Machine-learning estimates, not calculations

{"compound": "aluminum nitride", "system": "C–Hf complex (C_i–Hf_Al)", "method": "estimated HSE06", "remark": "shallow levels aren't counted", "(1+/0) CTL above the VBM [eV]": 2.79}
{"compound": "monoclinic zirconium oxide", "system": "Mn–B complex (Mn_i–B_Zr)", "method": "ML-HSE06", "remark": "shallow levels aren't counted", "(2+/1+) CTL above the VBM [eV]": 2.34}
{"compound": "alpha-SnO", "space_group": "P4/nmm", "system": "As on O's site next to interstitial Cr", "method": "ML-predicted HSE06", "pair binding energy (positive = bound) for n-type limit, E_F = E_c [eV]": 0.75}
{"compound": "beta-silicon nitride", "system": "C–Br complex (CSi–BrN)", "method": "estimated HSE06", "remark": "shallow levels aren't counted", "(2-/3-) CTL above the VBM [eV]": 5.03}